Estimated by a model fitted to DFT

1. ScGe$_2$(021)/ZrMo$_2$(110) interface: ML-estimated r²SCAN+rVV10 ideal work of separation (W$_{sep}$) 3.75 J m⁻²
2. Cu$_2$ZnSiS$_4$(010)/AgLaOS(001) interface: ML-estimated r²SCAN+rVV10 ideal work of separation (W$_{sep}$) 0.72 J m⁻²
3. Pnma Rb2ZnCl4(001) on P-3m1 BaMg2Bi2(10-11): ML-estimated r²SCAN+rVV10 ideal work of separation (W$_{sep}$) 0.36 J m⁻²
4. Pm-3m TmAu(100) on I4/mmm TiAl3(101): ML-estimated r²SCAN+rVV10 ideal work of separation (W$_{sep}$) 3.11 J m⁻²
5. CuPd(110) on MgWO4(−111) (wolframite structure): ML-estimated r²SCAN+rVV10 (remark: this method failed a lab check: a work of adhesion's change between two substrates) separation work 0.92 J m⁻²
6. Pbam Y4C5(010) on P63/mmc SrCuAs(0001): ML-estimated r²SCAN+rVV10 (remark: this method failed a lab check: work of separation) ideal work of separation (W$_{sep}$) 1.16 J m⁻²
7. Nb$_3$S$_4$(10$\bar{1}$0)/ZnAs(010) interface: ML-estimated r²SCAN+rVV10 (remark: this method failed a lab check: work of separation) ideal work of separation (W$_{sep}$) 1.33 J m⁻²
8. BaSb$_2$O$_6$(10$\bar{1}$1)/YFeO$_3$(100) interface: ML-estimated r²SCAN+rVV10 ideal work of separation (W$_{sep}$) 1.44 J m⁻²